Surrogate-model predictions

compound; space group; system; functional; migration barrier [eV]
SiC; P63mc; Cr migration by the vacancy mechanism, 4H, on Si's site, paired with a vacancy of Si, charge +2; ML-estimated r²SCAN; 5.42
TiC; Fm-3m; diffusion of the Sn(Ti)-Vac(Ti) complex, rock-salt; surrogate r²SCAN; 4.81
WSe2; P63/mmc; Ca migration by the interstitial mechanism, bulk 2H, charge +2; estimated HSE06; 1.42
InP; -; diffusion of the W(In)-Vac(In) complex, neutral charge state; surrogate r²SCAN; 2.14
La2O3; P-3m1; diffusion of the Si(O)-Vac(O) complex, hexagonal, neutral charge state; estimated r²SCAN; 2.19
CaF2; Fm-3m; diffusion of the Y(Ca)-Vac(Ca) complex, fluorite-type, 1- charge state; surrogate HSE06; 2.77
Pt; -; F(i) migration; ML-predicted r²SCAN; 1
ZnO; -; Cu(i) migration, 2+ charge state; surrogate r²SCAN; 0.53